Estimates from a network trained on simulations for known or invented materials (not simulated directly).

Formula, Space group, Method, Mean electron mass [electron masses]
Ba4Al9Fe4RhO26, Cmmm, ML-r2SCAN+U, 21.8
SrYBiSe4, "P2/m, no. 10", ML-r2SCAN+rVV10, 0.43